Values estimated by a neural network for materials that may not exist

Crystal & Symmetry & Case & Theory & Result \\
\hline
MgAu on BAs(110) & - & - & ML-DFT-r2SCAN & specific interfacial energy 1.11 J m⁻² \\
Sr₃Bi(CN₂)₂F₅ & Cm & migration of the F interstitial, ion charge: -1, path: the easiest & ML-HSE06 on a learned potential's paths & migration energy 0.27 eV \\